ML estimates for materials that may not exist.

Calculations on a-Ga18Ge56Se26 with ML-r²SCAN+rVV10 (remark: a learned potential made the glass) yield a Young's modulus of elasticity of 67 GPa. Calculations on Pt(111)/BaWO4(101) with ML-r²SCAN+rVV10 with HSE06 band edges yield an electron barrier height of 3.67 eV. With ML-r2SCAN meta-GGA, we obtain for the BeSiHgGeSb4 (010) surface (C2/c) an ionization potential (IP) of 4.73 eV. With ML-r²SCAN+rVV10, we obtain for Pnma Ni2Si(001) on R3m MoS2(0001) (remark: this method failed a lab check) a work of separation W_sep of 1.05 J/m^2. Calculations on a fcc Ag(111) contact on rhombohedral MgB9N(0001) with ML-r²SCAN+rVV10 with HSE06 band edges (remark: this method failed a lab check) yield an electron barrier height of 1.28 eV. With ML-HSE06 + spin-orbit coupling, we obtain for the Zn0.4375Mg0.5625S0.5625Te0.4375/In0.625Ga0.375As0.5P0.5 heterojunction, (110) orientation, at the in-plane lattice constant of GaAs0.25Sb0.75 (remark: this method failed a lab check) a VBO (Zn0.4375Mg0.5625S0.5625Te0.4375 relative to In0.625Ga0.375As0.5P0.5) of -0.67 eV. With ML-r²SCAN+rVV10, we obtain for the SrZnSb2 (301) surface (Pnma) a surface energy of 0.62 J/m^2. Calculations on 1L MoSSe (S side down) supported on ZrSiS with ML-r²SCAN+rVV10 yield an unrelaxed work of adhesion of 0.31 J/m^2. With ML-HSE06 hybrid DFT, we obtain for Ba3Zr2HfO9 (P-3m1) a clamped-ion dielectric permittivity ε(∞) of 4.17. With ML-r2SCAN meta-GGA, we obtain for ZrTc2CP (Pmmm) a ħω_p of 4.04 eV. Calculations on Sc24V7B32Mo (Cmm2) with ML-r2SCAN meta-GGA yield a ħω_p of 1.89 eV. With ML-r2SCAN meta-GGA, we obtain for a-HfO2 covered by crystalline MoW (remark: a learned potential made the glass) an unrelaxed W_sep of 2.62 J/m^2. Calculations on Hf2Rh5 (Cmmm) with ML-r2SCAN meta-GGA yield a shear modulus of 104 GPa. Calculations on In0.1875Al0.6875Ga0.125N/In0.25Ga0.75N on GaN(0001) with ML-HSE06 + spin-orbit coupling (remark: this method failed a lab check) yield a VBO (In0.1875Al0.6875Ga0.125N relative to In0.25Ga0.75N) of -0.52 eV. With ML-r²SCAN+rVV10, we obtain for a-(SnO2)0.515(Al2O3)0.17(ZnO)0.316 (remark: a learned potential made the glass) a density ρ of 5.54 g/cm^3. With ML-r²SCAN+rVV10 with HSE06 band edges, we obtain for a hexagonal Tb(0001) contact on cubic SrS(100) (remark: this method failed a lab check; 4f levels left out) an electron barrier height of 0.18 eV. With ML-HSE06 hybrid DFT, we obtain for Cs2NaAlH6 (R-3m) a predicted electronic band gap of 3.58 eV. With an ML model of a dielectric-dependent hybrid + spin-orbit coupling, we obtain for PbSnO3/KNbO3 on Ba0.5Pb0.5SnO3(001) (remark: this method failed a lab check) a VBO (PbSnO3 relative to KNbO3) of 0.18 eV. Calculations on Ca6Au3F (Cmc21) with ML-r2SCAN meta-GGA yield a ħω_p of 2.31 eV. With ML-r2SCAN meta-GGA, we obtain for TaAl8Fe4Mo (Cmmm) a shear modulus of 87 GPa. With an ML model of a dielectric-dependent hybrid + spin-orbit coupling, we obtain for the Ba0.5Ca0.5Zr0.75Ge0.25O3/La0.5Bi0.5Al0.25In0.75O3 heterojunction, (001) orientation, at the in-plane lattice constant of PbTiO3 (remark: this method failed a lab check) a CBO (La0.5Bi0.5Al0.25In0.75O3 relative to Ba0.5Ca0.5Zr0.75Ge0.25O3) of -0.60 eV. With ML-HSE06 hybrid DFT, we obtain for Ag5OF4 (I4/m) a predicted electronic band gap of 0.00 eV. Calculations on LaAl3(GaO3)4 (R32) with ML-r2SCAN meta-GGA yield a total (electronic + ionic) dielectric constant of 16.4. Calculations on Lu3AsSe3 (I4_132) with ML-r2SCAN meta-GGA yield a hole effective mass of 0.57 m_e. Calculations on Mg0.125Zn0.875O/In0.25Al0.75N on ZnO(0001) with ML-HSE06 + spin-orbit coupling (remark: this method failed a lab check) yield a VBO (Mg0.125Zn0.875O relative to In0.25Al0.75N) of 0.17 eV. Calculations on the fcc Pd(110)/rhombohedral BaSiF6(11-20) interface with ML-r²SCAN+rVV10 (remark: this method failed a lab check) yield a work of separation W_sep of 0.49 J/m^2. Calculations on GaRhO3 (R-3) with ML-r2SCAN meta-GGA yield a bulk modulus of 241 GPa. With ML-r²SCAN+rVV10, we obtain for the cubic MgS(100)/monoclinic BiSe2(10-1) interface (remark: this method failed a lab check) a work of separation W_sep of 0.39 J/m^2. With ML-r2SCAN meta-GGA, we obtain for the CaTa3O6 (101) surface (I-4) a surface energy of 1.15 J/m^2. With ML-r²SCAN with HSE06 band edges, we obtain for C_P in SrCa4P8 (C2/m) (remark: further charges may be stable) a (+/0) level relative to the valence band maximum of 0.44 eV. With ML-RPBE, we obtain for the YSc2Ag (010) surface (Cmcm) an energy of hydrogen adsorption with the revised Perdew–Burke–Ernzerhof (RPBE) functional of -0.83 eV. With ML-HSE06 + spin-orbit coupling, we obtain for Al0.75Ga0.25Sb/Si0.4375Ge0.5625 on GaAs(110) (remark: this method failed a lab check) a VBO (Al0.75Ga0.25Sb relative to Si0.4375Ge0.5625) of 0.55 eV.